Calculated results with some random noise added

Formula, Space group, Case, Method, Result
HfO2, Pca21, N on O's site, approximate HSE06 hybrid DFT, transition level above valence band (+1/0) 1.83 eV
w-aluminum nitride, -, pair made of a nitrogen interstitial and a substitutional boron impurity at the aluminum site (Nᵢ–B(Al)), approximate HSE06 hybrid DFT, transition level above valence band (+2/+1) 1.46 eV
IGZO, P2/m, "pair made of a fluorine interstitial and a substitutional fluorine impurity at the oxygen site (Fᵢ–F(O)), alloy in an ordered configuration", approximate HSE06 hybrid DFT, transition level above valence band (+2/+1) 0.22 eV